Estimates for ideal, clean interfaces

compound & theory & remark & work of separation [J/m²] \\
\hline
Hf(0001) on BaO(110) (rock salt structure) & surrogate r2SCAN+rVV10 & this method failed a lab check: a work of adhesion's change between two substrates & 2.11 \\
R-3 CaSnO3(10-14) on Fd-3m Si(100) & surrogate r2SCAN+rVV10 & - & 1.77 \\
YH$_2$(111) covered by YPt$_2$(111) & surrogate r2SCAN+rVV10 & - & 2.49 \\
Pbam Bi2Al4O9(100) on Fm-3m K2SiF6(110) & surrogate r2SCAN+rVV10 & - & 0.4 \\
Im-3m Li(100) on Fd-3m Gd2Ti2O7(100) & surrogate r2SCAN+rVV10 & this method failed a lab check: work of separation & 1.93 \\
Ti(10$\bar{1}$0) covered by NdPt$_2$(111) & surrogate r2SCAN+rVV10 & - & 3.92 \\
Fm-3m Al(100) on P63/mcm Hf5Si3(10-10) & surrogate r2SCAN+rVV10 & - & 3.59 \\
FePt(001) covered by YCu$_5$(10$\bar{1}$0) & surrogate r2SCAN+rVV10 & - & 3.53 \\
tetragonal MoO$_2$(101) covered by TiSb$_2$(110) & surrogate r2SCAN+rVV10 & - & 2.07 \\
Na(110) covered by cubic La(110) & surrogate r2SCAN+rVV10 & - & 0.85 \\
Lu$_2$Sn$_2$O$_7$(110) covered by Sb$_2$Te$_3$(0001) & surrogate r2SCAN+rVV10 & - & 0.36 \\
SnF$_3$(100) covered by FeAs$_2$(101) & surrogate r2SCAN+rVV10 & - & 0.57 \\